ZrTl$_{2}$Se$_{3}$ in P2$_{1}$/m was studied in ML-r2SCAN and r2SCAN+rVV10, where its high-frequency dielectric constant ε$_{∞}$ equals 9.9.

Within ML-r²SCAN, Cd$_{2}$YKSe$_{4}$ in P2/m is found to have a high-frequency dielectric constant ε$_{∞}$ (r2SCAN) of 6.47.

Within ML-HSE06, CaLaY3O7 in P21 is found to have a high-frequency dielectric constant ε$_{∞}$ of 3.70.

Within ML-HSE06, Na$_{3}$Ti$_{4}$Si$_{2}$Bi$_{3}$O$_{18}$ in P2$_{1}$ is found to have a high-frequency dielectric constant ε$_{∞}$ of 4.20.

Within ML-r2SCAN and HSE06, PdNiO$_{2}$ in I4/mmm is found to have a high-frequency dielectric constant ε$_{∞}$ of 6.73.

Within ML-r²SCAN, ErPS in Pca2$_{1}$ is found to have a high-frequency dielectric constant ε$_{∞}$ of 10.8.

Within ML-r²SCAN, ordered Sn$_{0.0625}$Si$_{0.9375}$C in Pmm2 is found to have a high-frequency dielectric constant ε$_{∞}$ (r2SCAN) of 6.80.

Within ML-HSE06, Ba3CuNb2O9 in C2/m is found to have a high-frequency dielectric constant ε$_{∞}$ of 4.58.

Within ML-r²SCAN, Zn$_{2}$SrSe$_{3}$ in Cc is found to have a high-frequency dielectric constant ε$_{∞}$ (r2SCAN) of 5.85.

Hg$_{3}$BeLa$_{4}$Te$_{10}$ in P$\bar{4}$3m was studied in ML-r²SCAN, where its high-frequency dielectric constant ε$_{∞}$ (r2SCAN) equals 11.0.

Within ML-r²SCAN, Pu$_{3}$SnSrO$_{9}$ in P$\bar{6}$c2 is found to have a high-frequency dielectric constant ε$_{∞}$ (r2SCAN) of 5.22.

Within ML-r2SCAN+U and HSE06, NiNb2O6 in P42/mnm is found to have a high-frequency dielectric constant ε$_{∞}$ of 5.41.

Within ML-r²SCAN, BiSrK$_{3}$B$_{2}$S$_{7}$O$_{12}$ in P1 is found to have a high-frequency dielectric constant ε$_{∞}$ of 3.13.

Within ML-r²SCAN, KZr2SnP5O19 in Aea2 is found to have a high-frequency dielectric constant ε$_{∞}$ (r2SCAN) of 2.71.

Ga$_{3}$Al$_{3}$Si$_{13}$Sb$_{6}$As$_{9}$ in R$\bar{3}$c was studied in ML-r²SCAN, where its high-frequency dielectric constant ε$_{∞}$ (r2SCAN) equals 11.7.

Within ML-r2SCAN+U, V$_{3}$SbAs$_{2}$Se$_{5}$O$_{10}$ in P$\bar{1}$ is found to have a high-frequency dielectric constant ε$_{∞}$ of 5.71.

Pt$_{2}$NiZnO$_{6}$ in P$\bar{1}$ was studied in ML-HSE06, where its high-frequency dielectric constant ε$_{∞}$ equals 6.01.

Within ML-HSE06, ZnBeFe2Si2O8 in R-3m is found to have a high-frequency dielectric constant ε$_{∞}$ of 3.24.

Ga$_{6}$ZnSiAs$_{8}$ in I4$_{1}$md was studied in ML-HSE06, where its high-frequency dielectric constant ε$_{∞}$ equals 10.5.

Within ML-PBE0, Ba2Bi2O7 in Imma is found to have a high-frequency dielectric constant ε$_{∞}$ of 4.57.

Within ML-HSE06, Li2CaSi in P-43m is found to have a high-frequency dielectric constant ε$_{∞}$ of 13.5.

HfNa$_{2}$Br$_{6}$ in R3 was studied in ML-r²SCAN, where its high-frequency dielectric constant ε$_{∞}$ (r2SCAN) equals 3.19.

TlBeNaSiTe$_{4}$ in P3 was studied in ML-r²SCAN, where its high-frequency dielectric constant ε$_{∞}$ (r2SCAN) equals 7.75.

Within ML-HSE06, Lu2SnO5 in C2/c is found to have a high-frequency dielectric constant ε$_{∞}$ of 3.66.